Within ML-r2SCAN meta-GGA, CrZn3N4 (space group I-42m) is found to have a maximum longitudinal piezoelectric strain coefficient of 2.8 pC/N. Within ML-r2SCAN+rVV10, AlAgRb2Sb2 (space group Ibam) is found to have an energy separation ΔE to the next valence band of 0.180 eV.